Approximate values: calculated results with some random noise added.

In the case of the (N<sub>S</sub> + V<sub>W</sub>) complex in tungstenite (WS<sub>2</sub>) (P6<sub>3</sub>/mmc), the lowest energy found relative to the nearest pair (charge -1, 5.06 Å apart) from approximate r2SCAN is -0.71 eV.
Evaluating the lowest energy found relative to the nearest pair (charge +2, 3.23 Å apart) for the (O<sub>N</sub> + Si<sub>Ga</sub>) complex in wurtzite GaN with approximate r2SCAN gives -0.22 eV.
Density functional theory with approximate r2SCAN puts the lowest energy found relative to the nearest pair (charge -2, 4.24 Å apart) for the (C<sub>O</sub> + Sn<sub>Hf</sub>) complex in baddeleyite-type HfO<sub>2</sub> at 0.8 eV.
[approximate r2SCAN] The lowest energy found relative to the nearest pair (charge 0, 4.52 Å apart) for In on Si's site next to Sb on Si's site in diamond cubic Si (Fd-3m) is about -0.04 eV.
System: the (As<sub>Ge</sub> + N<sub>O</sub>) complex in rutile GeO<sub>2</sub> (P4<sub>2</sub>/mnm); functional: approximate r2SCAN; lowest energy found relative to the nearest pair (charge 0, 3.93 Å apart): 0.6 eV.
